# ML estimates (not simulated directly)

Calculations on CaY(AcO3)2 (R-3) with ML-r2SCAN meta-GGA (remark: without LO-TO splitting) yield a maximum zone-center phonon frequency (no LO-TO splitting) of 583 cm⁻¹. With ML-r2SCAN+rVV10 with HSE06 band edges, we obtain for the Fm-3m Li2S (110)/R-3m SrNiF6 (11-20) heterojunction a valence band offset ΔE_v (positive if lower in the substrate) of 2.82 eV. Calculations on amorphous Si96C4 oxynitride with 72% N with ML-r2SCAN meta-GGA (remark: a learned potential made the glass) yield an ε_s of 7.39. With ML-HSE06 with spin–orbit coupling, we obtain for In0.625Al0.375P/GaAs0.375P0.625 on Si0.5Ge0.5(110) (remark: this method failed a lab check) a conduction band offset ΔE_c (positive if lower in the first layer) of 0.29 eV. Calculations on SrTiIr2Ta (I-4m2, no. 119) with ML-r2SCAN meta-GGA yield an enthalpy of formation of -0.62 eV per atom. With ML-r2SCAN on a learned potential's paths, we obtain for Mo_i diffusion in Zr3BMo4PdN7 (P21/m, no. 11) (path: the easiest) a barrier height for migration of 1.53 eV. Calculations on Sr2BaRuO6 (P-1) with ML-HSE06 hybrid DFT yield an estimated band gap E_g of 1.35 eV. Calculations on RhGaAl (I4mm, no. 107) with ML-r2SCAN meta-GGA yield a compression modulus of 158 GPa. With ML-r2SCAN meta-GGA, we obtain for the (101) surface of La2CrN4 (Pnma) (from the bulk band edges) an E_vac − E_VBM of 3.85 eV. With ML-r2SCAN meta-GGA, we obtain for Y3Au4Al7 (C2, no. 5) a bare plasma frequency ω_pl of 3.27 eV. Calculations on Al2BiAs (I-42d, no. 122) with ML-HSE06 hybrid DFT yield an electronic part of the relative permittivity (ε_el) of 10.8. Calculations on a (101)-oriented surface of LiBa2P (P42/nmc, no. 137) with ML-r2SCAN+rVV10 yield a surface energy γ of 0.44 J/m2. With ML-r2SCAN+rVV10, we obtain for amorphous Si0.47Al0.39La0.14Ox (remark: a learned potential made the glass) an elastic modulus (E) of 85 GPa. With ML-r2SCAN+rVV10, we obtain for KCs4Sr3Bi3Te3 (P21/m) an estimated band gap E_g of 0.54 eV. Calculations on TiZn7 (R-3m, no. 166) with ML-r2SCAN meta-GGA yield a bare plasma frequency ω_pl of 4.31 eV. Calculations on P63mc Al4SiC4(10-10) on R3m MoS2(0001) with ML-r2SCAN+rVV10 (remark: this method failed a lab check) yield an interfacial work of separation of 0.80 J/m2.